Q: What does ML-DFT (r2SCAN) give for NbZr2 (P6/mmm)?
A: The phonon contribution to the Helmholtz free energy (T = 200 K) is -1 meV per atom.

Task: estimate the ML-r2SCAN+rVV10 result for Ca3S2Se (P-3m1).
Answer: phonon contribution to the Helmholtz free energy (T = 200 K) 17 meV per atom

Q: What does ML-DFT (r2SCAN) give for GaScSn (Pnma)?
A: The phonon contribution to the Helmholtz free energy (T = 200 K) is -2 meV per atom.

Task: estimate the ML-DFT (r2SCAN) result for Gd5Nb3CN2 (Cmmm).
Answer: phonon contribution to the Helmholtz free energy (T = 200 K) 15 meV per atom

Q: What does ML-DFT (r2SCAN) give for O2SeYb2 (P-3m1)?
A: The phonon contribution to the Helmholtz free energy (T = 200 K) is 26 meV per atom.

Task: estimate the ML-r2SCAN+rVV10 result for Ag4HfTe4 (I-42m).
Answer: phonon contribution to the Helmholtz free energy (T = 200 K) -24 meV per atom

Q: What does ML-DFT (r2SCAN) give for In2O9Sc4 (P-3c1)?
A: The phonon contribution to the Helmholtz free energy (T = 200 K) is 57 meV per atom.

Task: estimate the ML-r2SCAN+U result for Ag3CoF7 (Cm).
Answer: phonon contribution to the Helmholtz free energy (T = 200 K) 16 meV per atom

Task: estimate the ML-r2SCAN+rVV10 result for ordered GeSe1.5S0.5 (Cm).
Answer: phonon contribution to the Helmholtz free energy (T = 200 K) 2 meV per atom

Task: estimate the ML-r2SCAN+rVV10 result for AlP8Zn7 (P3).
Answer: phonon contribution to the Helmholtz free energy (T = 200 K) 22 meV per atom

Task: estimate the ML-DFT (r2SCAN) result for O2Sc (C2/c).
Answer: phonon contribution to the Helmholtz free energy (T = 200 K) 67 meV per atom

Q: What does ML-DFT (r2SCAN) give for AgRuSn2Zr2 (I-42d)?
A: The phonon contribution to the Helmholtz free energy (T = 200 K) is 1 meV per atom.

Q: What does ML-DFT (r2SCAN) give for Ba2NbO6Y (I4/m)?
A: The phonon contribution to the Helmholtz free energy (T = 200 K) is 35 meV per atom.

Q: What does ML-DFT (r2SCAN) give for NiO4Sc2 (Imma)?
A: The phonon contribution to the Helmholtz free energy (T = 200 K) is 60 meV per atom.

Task: estimate the ML-DFT (r2SCAN) result for O3TmY (Pnma).
Answer: phonon contribution to the Helmholtz free energy (T = 200 K) 43 meV per atom

Task: estimate the ML-DFT (r2SCAN) result for AgC2O6Y (C2/c).
Answer: phonon contribution to the Helmholtz free energy (T = 200 K) 84 meV per atom